ML-r²SCAN+rVV10 gives amorphous 34.2P2O5–33.6ZnO–32.2HfO2 (mol%) (remark: a learned potential made the glass) a gravimetric density of 4.53 g/cc.
an ML model of a dielectric-dependent hybrid + spin-orbit coupling predicts that the junction between Na0.5Ag0.5NbO3 and Ba0.5Ca0.5Sn0.25Ge0.75O3 on AgTa0.25Nb0.75O3(001) (remark: this method failed a lab check) has a VBO (Na0.5Ag0.5NbO3 − Ba0.5Ca0.5Sn0.25Ge0.75O3) of 0.83 eV.
ML-DFT (r2SCAN) predicts that the manganese palladium silicide MnPd2Si (space group P4/mmm) has an electrical resistivity at 300 K of 24.3 μΩ-cm.
ML-r²SCAN with hybrid band edges predicts that the interface between a-Be0.7La0.3O1.15 and 4H-SiC (remark: a learned potential made the glass; this method failed a lab check) has a conduction-edge offset (barrier for electrons) of 1.11 eV.
ML-DFT (r2SCAN) predicts that Se in dilute solid solution in Zr (space group P6_3/mmc) has an impurity solution energy relative to its pure element of -1.16 eV.
ML-r²SCAN and r²SCAN+rVV10 gives NiSnP2S6 (space group R3) a total (electronic + ionic) dielectric constant of 13.9.
ML-DFT (r2SCAN) predicts that the strontium cobalt phosphide SrCo6P4 (space group P-6m2) has an electrical resistivity at 300 K of 62 μΩ-cm.
ML-r²SCAN+rVV10 gives P6/mmm TaB2(10-11) on Fm-3m Cu(100), lattice match 3 (remark: this method failed a lab check) a work of separation per unit area of 3.05 J m⁻².